Estimated by a model fitted to DFT

crystal & space group & case & functional & remark & result \\
\hline
cubic indium(III) phosphide & F$\bar{4}$3m, cubic & complex of an interstitial vanadium atom and an interstitial Cr atom & surrogate hybrid DFT (HSE06) & shallow levels aren't counted & (+/0) level relative to the valence band maximum 1.24 eV \\
rhombohedral perovskite LAO & - & Zr$_{Al}$–P$_{O}$ center & estimated hybrid DFT (HSE06) & - & complex binding energy for neutral defects (isolated defects minus complex) 3.25 eV \\
m-zirconium dioxide & - & W$_{Zr}$–Ge$_{Zr}$ center & estimated hybrid DFT (HSE06) & - & complex binding energy for Ge$_{Zr}^{0}$ + W$_{Zr}^{+}$ → (Ge$_{Zr}$–W$_{Zr}$)$^{+}$ (isolated defects minus complex) 0.25 eV \\
o-hafnia & Pca2$_{1}$, orthorhombic & Li$_{i}$–W$_{Hf}$ center & ML-hybrid DFT (HSE06) & shallow levels aren't counted & (3+/2+) level relative to the valence band maximum 2.92 eV \\